Surrogate-model predictions

1. B3 AlAs, interstitial vanadium atom next to an interstitial vanadium atom: ML-predicted HSE06 (remark: shallow levels aren't counted) (+/0) charge transition level above the VBM 1.62 eV